# Output of a DFT surrogate for known or invented materials (not calculations)

* Sr6Cu2N [P2_1/c]: ML-r²SCAN resistivity times mean free path 43.1 ×10⁻¹⁶ Ω m²
* Mg2Zr6Nb4MoN5 [I4mm]: ML-r²SCAN resistivity times mean free path 20.5 ×10⁻¹⁶ Ω m²
* Al5Ni6Co [Immm]: ML-r²SCAN resistivity times mean free path 13.2 ×10⁻¹⁶ Ω m²
* In2SnN2 [P6_3/mmc]: ML-r²SCAN resistivity times mean free path 25.6 ×10⁻¹⁶ Ω m²
* Zr6Al4V2Cr3Co3 [R-3m]: ML-r²SCAN resistivity times mean free path 28.9 ×10⁻¹⁶ Ω m²
* Nb2PtAl [P4/mmm]: ML-r²SCAN resistivity times mean free path 9.0 ×10⁻¹⁶ Ω m²
* Zn3W2Mo [Cmmm]: ML-r²SCAN resistivity times mean free path 14.9 ×10⁻¹⁶ Ω m²
* Ca8Ir2Pd [Cm]: ML-r²SCAN resistivity times mean free path 31.9 ×10⁻¹⁶ Ω m²
* Cs3Na2TlF9 [I4/m]: ML-r²SCAN resistivity times mean free path 101 ×10⁻¹⁶ Ω m²
* NiGeSb [P4/mnc]: ML-r²SCAN+rVV10 resistivity times mean free path 17.5 ×10⁻¹⁶ Ω m²
* Ba3Co7Sn2 [R-3m]: ML-r²SCAN resistivity times mean free path 38.6 ×10⁻¹⁶ Ω m²
* Ta2BiIr [I4/mmm]: ML-r²SCAN resistivity times mean free path 12.4 ×10⁻¹⁶ Ω m²
* Mg8AgPd2 [C2/m]: ML-r²SCAN resistivity times mean free path 12.6 ×10⁻¹⁶ Ω m²
* W2CoGe2 [Immm]: ML-r²SCAN resistivity times mean free path 17.6 ×10⁻¹⁶ Ω m²
* Rh2TaAl [P6_3/mmc]: ML-r²SCAN resistivity times mean free path 13.6 ×10⁻¹⁶ Ω m²
* La2Ni9Ge [Cmmm]: ML-r²SCAN resistivity times mean free path 17.3 ×10⁻¹⁶ Ω m²
* Pd7Ag3 [C2/m]: ML-r²SCAN resistivity times mean free path 10.1 ×10⁻¹⁶ Ω m²
* Zn5Au [Cmmm]: ML-r²SCAN resistivity times mean free path 8.1 ×10⁻¹⁶ Ω m²
* NpPt2Ge2 [I4/mmm]: ML-r²SCAN resistivity times mean free path 15.1 ×10⁻¹⁶ Ω m²
* Mg2Cu3ZnAs4 [P-4m2]: ML-r²SCAN resistivity times mean free path 23.2 ×10⁻¹⁶ Ω m²
* Ti3Si5 [Im-3m]: ML-r²SCAN resistivity times mean free path 13.7 ×10⁻¹⁶ Ω m²
* Ti2Y4Al3C3 [C2/c]: ML-r²SCAN resistivity times mean free path 32.9 ×10⁻¹⁶ Ω m²
* PtAgCu6 [P4/mmm]: ML-r²SCAN resistivity times mean free path 11.1 ×10⁻¹⁶ Ω m²
* Y3RhGa3Si2 [P-62m]: ML-r²SCAN resistivity times mean free path 30.4 ×10⁻¹⁶ Ω m²